Formula, Symmetry, Method, Remark, Result
Rh(001) on top of CaSnO3(001), -, ML-r2SCAN+rVV10 with HSE06 band edges, -, electron barrier 1.05 eV
a-HfO2 covered by Y3Os, -, ML-r²SCAN, a learned potential made the glass; this method failed a lab check, effective work function 3.28 eV
"cubic TiN(100)/monoclinic Al2O3(100) Schottky contact, fit 2", -, ML-r2SCAN+rVV10 with HSE06 band edges, this method failed a lab check, electron barrier 1.55 eV
Mg2HfIr2Zr, P-3m1, ML-r²SCAN, -, phonon-limited resistivity at 300 K 33.2 μΩ cm